Output of a DFT surrogate for materials that may not exist (not first-principles results).

ML-r²SCAN+rVV10 gives InAlTeS<sub>2</sub> (space group Cmc2<sub>1</sub>, No. 36) a predicted least direct gap slope with log volume of 0.32 eV.
ML-r2SCAN gives HgZn(PO<sub>4</sub>)(OH) (space group Pnma, No. 62) a predicted least direct gap slope with log volume of -0.69 eV.
ML-r2SCAN predicts that LiAlGa<sub>2</sub>SnO<sub>7</sub> (space group Pmm2, No. 25) has a predicted least direct gap slope with log volume of -6.40 eV.
ML-r2SCAN gives thulium(III) phosphate (space group Amm2, No. 38) (remark: 4f levels left out) a predicted least direct gap slope with log volume of -6.10 eV.
ML-r²SCAN+rVV10 gives CsTiF<sub>5</sub> (space group Pnma, No. 62) a predicted least direct gap slope with log volume of -0.38 eV.
ML-r²SCAN+U gives SrNd2Co2Si3O12 (space group P21/c) (remark: 4f levels left out) a predicted least direct gap slope with log volume of 1.36 eV.
ML-r2SCAN gives PrY<sub>3</sub>Se<sub>6</sub> (space group P2<sub>1</sub>/m, No. 11) (remark: 4f levels left out) a predicted least direct gap slope with log volume of 2.70 eV.
ML-r2SCAN predicts that PrHf<sub>3</sub>F<sub>15</sub> (space group R3m, No. 160) (remark: 4f levels left out) has a predicted least direct gap slope with log volume of -4.31 eV.
ML-r²SCAN+U gives GaMoO4 (space group Cmmm) a predicted least direct gap slope with log volume of 0.27 eV.
ML-r²SCAN+rVV10 gives bismuth(III) iodide (space group Cmcm, No. 63) a predicted least direct gap slope with log volume of 1.18 eV.
ML-r2SCAN predicts that LaTeF (space group P4/nmm, No. 129) has a predicted least direct gap slope with log volume of 2.86 eV.
ML-r2SCAN predicts that SrCa<sub>3</sub>Hf<sub>2</sub>O<sub>8</sub> (space group C2/c, No. 15) has a predicted least direct gap slope with log volume of -1.61 eV.
ML-r2SCAN predicts that Ag<sub>2</sub>SnSe<sub>3</sub> (space group Cmc2<sub>1</sub>, No. 36) has a predicted least direct gap slope with log volume of -1.09 eV.
ML-r²SCAN+rVV10 predicts that Cs<sub>2</sub>HgSe<sub>2</sub> (space group Pbcm, No. 57) has a predicted least direct gap slope with log volume of -1.02 eV.
ML-r²SCAN+rVV10 gives NS<sub>2</sub> (space group P1, No. 1) a predicted least direct gap slope with log volume of 1.07 eV.
ML-r2SCAN predicts that Y<sub>16</sub>BiHf<sub>15</sub>O<sub>56</sub> (space group R-3m, No. 166) has a predicted least direct gap slope with log volume of 0.34 eV.
ML-r2SCAN predicts that La<sub>6</sub>Sc<sub>4</sub>O<sub>12</sub>Te<sub>3</sub> (space group Fd-3m, No. 227) has a predicted least direct gap slope with log volume of -0.30 eV.
ML-r2SCAN predicts that Gd2MoO6 (space group I-42m) has a predicted least direct gap slope with log volume of 1.68 eV.
ML-r2SCAN predicts that double perovskite barium ytterbium niobate has a predicted least direct gap slope with log volume of -1.19 eV.
ML-r²SCAN+rVV10 predicts that CdZnGeSe4 (space group I-4) has a predicted least direct gap slope with log volume of -1.74 eV.
ML-r2SCAN gives CsSb3O6(SeO3)2 (space group P63) a predicted least direct gap slope with log volume of -5.11 eV.
ML-r2SCAN predicts that TaSi<sub>4</sub>N<sub>7</sub> (space group F-43m, No. 216) has a predicted least direct gap slope with log volume of -2.71 eV.
ML-r2SCAN predicts that Y<sub>3</sub>Mg<sub>3</sub>Sb<sub>4</sub> (space group I-43d, No. 220) has a predicted least direct gap slope with log volume of 0.00 eV.
ML-r²SCAN+U gives Mg<sub>2</sub>TaF<sub>6</sub> (space group P4<sub>2</sub>/mnm, No. 136) a predicted least direct gap slope with log volume of -2.33 eV.